A fitted model's guesses for materials that may not exist

tantalum heminitride (P-3m1, No. 164) | ML-r²SCAN | ħω_p (r²SCAN) 6.4 eV
Fm-3m CaO(100) on I41/amd Mg2NF(001), fit 3 | ML-r2SCAN+rVV10 (remark: this method failed a lab check) | interfacial work of separation 0.8 J m-2
Al0.5Ga0.5Sb/Al0.3125Ga0.6875Sb on GaSb(110) | ML-HSE06 + SOC (remark: this method failed a lab check) | CBO (second layer − the first layer) -0.1 eV
Mn7Ni56Ag (P-1) | ML-r²SCAN | resistivity ρ at 300 K 6 uOhm cm